At the ML-r²SCAN level, Ba3Sr20Cu2Pt [F-43m] shows a real dielectric function ε<sub>1</sub>(633 nm) of -7.7.
At the ML-r²SCAN level, TaRu<sub>2</sub>Si [Pnma] shows a real dielectric function ε<sub>1</sub>(633 nm) of 17.1.
At the ML-r²SCAN level, Tm3Au4Co4 [Immm] shows a real dielectric function ε<sub>1</sub>(633 nm) of -3.6.
According to ML-r²SCAN, Ti13Al3Sn3GeRh6 [P-6m2] has a real dielectric function ε<sub>1</sub>(633 nm) of 1.6.
At the ML-r²SCAN+rVV10 level, SrPdBi [Pnma] shows a real dielectric function ε<sub>1</sub>(633 nm) of 6.4.
At the ML-r²SCAN level, Nb<sub>3</sub>Cu<sub>2</sub>Bi<sub>2</sub> [P4/mmm] shows a real dielectric function ε<sub>1</sub>(633 nm) of 4.3.
According to ML-r²SCAN, Y<sub>3</sub>Pt<sub>4</sub>Sc<sub>2</sub> [C2/m] has a real dielectric function ε<sub>1</sub>(633 nm) of -3.8.
At the ML-r²SCAN level, SrMgZn<sub>10</sub> [Pmmm] shows a real dielectric function ε<sub>1</sub>(633 nm) of -11.8.
According to ML-r²SCAN, HoFeMoNb [F-43m] has a real dielectric function ε<sub>1</sub>(633 nm) of -1.1.
At the ML-r²SCAN level, Ce<sub>10</sub>Si<sub>8</sub>N<sub>3</sub> [P-62m] shows a real dielectric function ε<sub>1</sub>(633 nm) of 6.9.
At the ML-r²SCAN level, Ca2ZnSi2 [C2/m] shows a real dielectric function ε<sub>1</sub>(633 nm) of 13.5.
At the ML-r²SCAN+U level, Sr<sub>2</sub>MnRuO<sub>6</sub> [I4/m] shows a real dielectric function ε<sub>1</sub>(633 nm) of 6.7.
At the ML-r²SCAN level, Ta4Mn6Ga3C3N3 [Pm] shows a real dielectric function ε<sub>1</sub>(633 nm) of 4.1.
According to ML-r²SCAN, TiNMo<sub>3</sub> [C2/m] has a real dielectric function ε<sub>1</sub>(633 nm) of 3.5.
According to ML-r²SCAN, Pd<sub>3</sub>Ag [P4/nmm] has a real dielectric function ε<sub>1</sub>(633 nm) of -11.7.
At the ML-r²SCAN level, Fe<sub>7</sub>Co [Cmmm] shows a real dielectric function ε<sub>1</sub>(633 nm) of -1.5.
According to ML-r²SCAN, SrAs2P [P-1] has a real dielectric function ε<sub>1</sub>(633 nm) of 14.2.
At the ML-r²SCAN+rVV10 level, PuYCu2Bi4 [P4mm] shows a real dielectric function ε<sub>1</sub>(633 nm) of 3.3.
According to ML-r²SCAN, La<sub>3</sub>Zn<sub>2</sub>Ge<sub>4</sub>Rh<sub>4</sub>N<sub>2</sub> [I4/mmm] has a real dielectric function ε<sub>1</sub>(633 nm) of 3.9.
At the ML-r²SCAN level, In5ReW2C6 [R3] shows a real dielectric function ε<sub>1</sub>(633 nm) of 7.0.
According to ML-r²SCAN, HfTcCu<sub>4</sub> [F-43m] has a real dielectric function ε<sub>1</sub>(633 nm) of 0.1.
At the ML-r²SCAN level, SrCu<sub>6</sub>Al<sub>6</sub> [Immm] shows a real dielectric function ε<sub>1</sub>(633 nm) of -5.6.
According to ML-r²SCAN, Rh2IrN2 [Immm] has a real dielectric function ε<sub>1</sub>(633 nm) of -6.7.
According to ML-r²SCAN, Ba<sub>3</sub>Ca<sub>3</sub>AgPdPt [R3] has a real dielectric function ε<sub>1</sub>(633 nm) of -7.1.
At the ML-r²SCAN level, Cu<sub>12</sub>Zn<sub>3</sub>Sc [P4/mmm] shows a real dielectric function ε<sub>1</sub>(633 nm) of -12.8.
According to ML-r²SCAN, MnAl<sub>2</sub>Sn [P4/nmm] has a real dielectric function ε<sub>1</sub>(633 nm) of -0.7.
According to ML-r²SCAN, Pt3BZn [Cmcm, No. 63] has a real dielectric function ε<sub>1</sub>(633 nm) of -0.8.
At the ML-r²SCAN level, SrSe<sub>4</sub>Rh<sub>2</sub> [P4<sub>2</sub>/mnm] shows a real dielectric function ε<sub>1</sub>(633 nm) of 10.6.
According to ML-r²SCAN, La3Zn2Ga4 [C2/m] has a real dielectric function ε<sub>1</sub>(633 nm) of 2.8.
According to ML-r²SCAN, Sc<sub>6</sub>CuS<sub>5</sub> [C2/m] has a real dielectric function ε<sub>1</sub>(633 nm) of -6.1.
According to ML-r²SCAN, Ba<sub>2</sub>Zn<sub>2</sub>Ni<sub>10</sub>Pt [P1] has a real dielectric function ε<sub>1</sub>(633 nm) of -5.3.
According to ML-r²SCAN+rVV10, La6TiNi8H4Au3 [P-43m] has a real dielectric function ε<sub>1</sub>(633 nm) of -2.1.